Machine-learning estimates, not calculations

At the ML-predicted r²SCAN+rVV10 level, TaMoN(001) on a RuAs2(010) substrate (remark: this method failed a lab check: work of separation) shows an ideal work of separation of 1.55 J m-2.